Compound & Symmetry & Theory & Wavelength (dip in reflectance) [nm] \\
\hline
La$_2$WAl & Cm, No. 8 & ML-DFT (r2SCAN) & 549 \\